Machine-learning estimates, not calculations

CaF2 in Fm-3m, migration of interstitial N, fluorite-type, charge +3 | ML-predicted r2SCAN | migration enthalpy: 1.02 eV
ZrO2, interstitial Zn atom with charge 0, tetragonal | surrogate HSE06 | migration enthalpy: 1.33 eV
Sc2O3, interstitial Te atoms [+2], bixbyite | surrogate r2SCAN | long-range migration barrier: 1.51 eV
AlAs, interstitial Mo atom carrying total charge 0, zinc-blende | ML-predicted r2SCAN | activation energy for migration: 1.69 eV
ZnSe, Br_int^+1, zinc-blende | ML-predicted r2SCAN | migration barrier: 0.63 eV
4H-SiC, Cl(i)^+3 | ML-r2SCAN | energy barrier for diffusion (excluding formation): 2.24 eV
GaSb, B_int carrying total charge 0, zinc-blende | surrogate r2SCAN | rate-limiting migration barrier: 0.79 eV
YOF, -2 state of Te in interstitial configuration, rhombohedral | ML-predicted HSE06 | migration barrier: 1.62 eV
TiO2, substitutional F on the O sublattice diffusing with a O vacancy with charge +3, anatase | ML-r2SCAN | rate-limiting migration barrier: 1.35 eV
wurtzite BeO, 0 state of Hf_Be–V_Be pair | ML-r2SCAN | migration energy: 2.45 eV
SiGe in F-43m, interstitial nickel diffusion, ordered zinc-blende, charge +2 | ML-predicted r2SCAN | migration barrier: 0.68 eV
β-Ga2O3, vacancy-assisted Cu on Ga sites (with V_Ga) in charge state -5 | ML-r2SCAN | activation energy for migration: 1.86 eV
LaAlO3, Au atom at an interstitial site with charge -1, rhombohedral | ML-estimated r2SCAN | diffusion barrier: 1.32 eV
HfO2 in Pca21, interstitial Ru diffusion, polar orthorhombic, charge +2 | ML-estimated r2SCAN | migration barrier: 3.14 eV
ZnO in P63mc, migration of interstitial iron, wurtzite, charge +2 | ML-estimated r2SCAN | rate-limiting migration barrier: 0.74 eV
zinc-blende GaAs, interstitial P atoms [0] | estimated HSE06 | long-range migration barrier: 0.74 eV